ML estimates for known or invented materials (not simulated directly)

[ML-r2SCAN] monoclinic KGdMo2O8 in P2/c: energy of the next same-spin conduction band above the lowest conduction band = 0.02 eV
[ML-r2SCAN] Y3NiZn3Sn2 in P-62m: absorptive part of the interband relative permittivity at 1.5 eV = 22.4